Estimates for ideal, clean interfaces

Task: estimate the ML-estimated r²SCAN+rVV10 result for Pb(001) on top of YTaO4(010) (remark: this method failed a lab check: a work of adhesion's change between two substrates).
Answer: work of interfacial separation per unit area 0.4 J/m2